# A fitted model's guesses for materials that may not exist (not calculations)

ML-r2SCAN run on LaIr6B4 (lanthanum iridium boride) (#191), neutral vacancy on the Ir sublattice, μ_Ir at the Ir-rich limit finished: E_f = 2.14 eV
ML-r2SCAN run on PtSnO4 (platinum tin oxide) (#12), neutral vacancy on the Sn sublattice, μ_Sn at the Sn-rich limit finished: E_f = 8.65 eV
ML-r2SCAN+rVV10 run on MnTiTe2 (manganese titanium telluride) (#164), neutral vacancy on the Te sublattice, μ_Te at the Te-rich limit finished: E_f = 3.30 eV
ML-r2SCAN run on ZrTiCN (#160), neutral vacancy on the N sublattice, μ_N at the N-rich limit finished: E_f = 3.16 eV
ML-r2SCAN+rVV10 run on FePd2Se2S (#13), neutral vacancy on the Se sublattice, μ_Se at the Se-rich limit finished: E_f = 2.34 eV
ML-r2SCAN+rVV10 run on KGdBiTe (potassium gadolinium bismuth telluride) (#216), neutral vacancy on the Te sublattice, μ_Te at the Te-rich limit finished: E_f = 3.80 eV
ML-r2SCAN+rVV10 run on Rb3HgF6 (rubidium mercury fluoride) (#14), neutral vacancy on the Hg sublattice, μ_Hg at the Hg-rich limit finished: E_f = 4.70 eV
ML-r2SCAN run on indium sulfide (#169), neutral vacancy on the S sublattice, μ_S at the S-rich limit finished: E_f = 1.67 eV
ML-r2SCAN run on HfMnO3 (C2/m), neutral Hf vacancy, Hf-rich finished: E_f = 10.15 eV
ML-r2SCAN run on KLa7Zr8O24 (potassium lanthanum zirconium oxide) (#221), neutral vacancy on the O sublattice, μ_O at the O-rich limit finished: E_f = 6.60 eV
ML-r2SCAN run on Tm6GaO8 (thulium gallium oxide) (#225), neutral vacancy on the Tm sublattice, μ_Tm at the Tm-rich limit finished: E_f = 1.37 eV
ML-r2SCAN+rVV10 run on ZnTeSe2 (P-43m), neutral Te vacancy, Te-rich finished: E_f = 0.49 eV